Estimates, from a fitted model

# ML-estimated formation energy [eV/atom]; ML-estimated melting point [kelvins]; ML-estimated Young's modulus [GPa]
NaPCO: -0.83 718 23.7
Ge2 Ru1: -0.27 1514 221
Au1 P3: -0.11 1128 105
magnesium tungsten selenide (MgWSe₄): -0.66 1131 49.0
Ge2 I7 Sc1: -0.70 674 21.9
cesium yttrium fluoride (CsY₂F₇): -4.17 1345 79
sodium iron(III) sulfate: -1.73 937 75
Br3 Cl1 F10 O4: -0.86 242 15.2
As1 C2 (No. 61): 0.53 940 65
F2 Ga2 S4 Si1: -1.56 1030 49.2
Ho₂Fe₃H₆C₃O₁₅: -1.82 1060 91
intermetallic LiPt₃: -0.36 1679 199
FeN₀.₈₁₉C₀.₀₉₁: -0.18 1491 195
cobalt nitride (Co₂N₃): 0.19 1171 195
praseodymium osmium sulfide (Pr₂Os₂S₇): -1.27 1613 110
rubidium sulfide (Rb₁₁S₃): -0.70 657 5.1
intermetallic LaFe₂: 0.00 1260 67
gallium carbide (Ga₄C₃): 0.16 1389 219
Br9 Ho5 O2: -2.57 1170 40.8
Be1 Se4 Te1: -0.29 819 35.1
potassium copper sulfide (K₂CuS₂): -0.97 948 33.6
chromium sulfide (Cr₀.₆₇S₂): -0.63 1119 91
yttrium vanadium germanide (Y₃V₈Ge₄): -0.51 1878 152
C1 Ni2 (No. 225): 0.07 1418 192
BiIS₀.₂₇Se₀.₇₃: -0.37 800 29.7
cadmium nickel bromide (CdNiBr₄): -0.85 809 27.2
Ag14 Ge1 K2 S6 Te4: -0.30 1033 31.5
Au1 H4 N1 O8 S2: -0.97 460 23.7
cerium boride (CeB₃): -0.64 2736 262
zircon-type titanium orthosilicate: -3.20 1796 292
intermetallic VCo: -0.18 1771 187
Co3 O24 P6 S4: -1.89 923 82